1. tetragonal HgCdTe2(100) [zincblende (110)] on orthorhombic BaSiO3(001): ML-r²SCAN+rVV10 with HSE06 band edges valence offset (film less substrate) 2.57 eV